Estimates from a network trained on simulations for materials that may not exist (not calculations)

We ran ML-r2SCAN on the (201) Ni₄BaAs₂ surface (Cmmm, No. 65) and found that its r2SCAN Ead(OH) is -0.95 eV. When the (110) surface of Y2TaPd9 (P4/mmm) is calculated with an ML model of the study of adsorption in HSE06 (starting from r2SCAN's structures), the sulfur adsorption energy calculated with the HSE06 hybrid functional is -2.32 eV.